# Approximate values from a learned model for real and hypothetical materials (not calculations)

ML-r2SCAN+rVV10 and r2SCAN run on BaYAgSe3 [P21/c] finished: electron polaron stabilization energy = 38 meV
ML-DFT-r2SCAN run on InF3 [R-3c] finished: electron polaron stabilization energy = 171 meV